formula	functional	unrelaxed work of separation W_sep [J m-2]
MoSSe monolayer (Se side down)/Pb(100)	ML-r²SCAN+rVV10	0.4
ZrS2 monolayer/Cr(110)	ML-r²SCAN+rVV10	2.9